Estimates for ideal, clean interfaces

Fm-3m Co2MnAl(100) on Fm-3m Pd(110)
functional: ML-estimated r²SCAN+rVV10
work per unit area to separate the interface into two free surfaces: 4.73 J/m^2

Cr5B3(101) deposited on ZnSe(100)
functional: ML-estimated r²SCAN+rVV10
remark: this method failed a lab check: work of separation
work per unit area to separate the interface into two free surfaces: 2.46 J/m^2

TaNi2(110) deposited on KCuO2(010)
functional: ML-estimated r²SCAN+rVV10
remark: this method failed a lab check: work of separation
work per unit area to separate the interface into two free surfaces: 0.33 J/m^2

Hf3AlN(001) deposited on SrCu2O2(100)
functional: ML-estimated r²SCAN+rVV10
remark: this method failed a lab check: work of separation
work per unit area to separate the interface into two free surfaces: 2.31 J/m^2

P63/mmc Nb2GaC(0001) on Pm-3m HoHg(110)
functional: ML-estimated r²SCAN+rVV10
work per unit area to separate the interface into two free surfaces: 3.35 J/m^2

AlB2(0001) deposited on Cu2CdGeTe4(001)
functional: ML-estimated r²SCAN+rVV10
remark: this method failed a lab check: work of separation
work per unit area to separate the interface into two free surfaces: 0.89 J/m^2

YCuS2(100) deposited on CuSbS2(001)
functional: ML-estimated r²SCAN+rVV10
work per unit area to separate the interface into two free surfaces: 0.82 J/m^2

Cd(10-11) deposited on Pt(100)
functional: ML-estimated r²SCAN+rVV10
work per unit area to separate the interface into two free surfaces: 3.74 J/m^2

LaNbO4(110) deposited on BiNbO4(110)
functional: ML-estimated r²SCAN+rVV10
work per unit area to separate the interface into two free surfaces: 1.22 J/m^2

trigonal SiO2(10-10) deposited on La4Ti3O12(01-12)
functional: ML-estimated r²SCAN+rVV10
work per unit area to separate the interface into two free surfaces: 3.29 J/m^2

bcc W(110) deposited on NiSb(10-11)
functional: ML-estimated r²SCAN+rVV10
work per unit area to separate the interface into two free surfaces: 3.64 J/m^2

I4/mmm In(110) on P21/m ZrTe3(001)
functional: ML-estimated r²SCAN+rVV10
work per unit area to separate the interface into two free surfaces: 0.57 J/m^2

LiO(0001) deposited on BeO(0001)B
functional: ML-estimated r²SCAN+rVV10
work per unit area to separate the interface into two free surfaces: 1.64 J/m^2

I41/amd CaCrO4(101) on R-3m CuGaO2(01-12)
functional: ML-estimated r²SCAN+rVV10
work per unit area to separate the interface into two free surfaces: 0.89 J/m^2

Pm-3m Ti3AlN(110) on Pnma Ru2Si(100)
functional: ML-estimated r²SCAN+rVV10
work per unit area to separate the interface into two free surfaces: 6.3 J/m^2

Fm-3m KBr(110) on P4/nmm CaHCl(001)
functional: ML-estimated r²SCAN+rVV10
work per unit area to separate the interface into two free surfaces: 0.22 J/m^2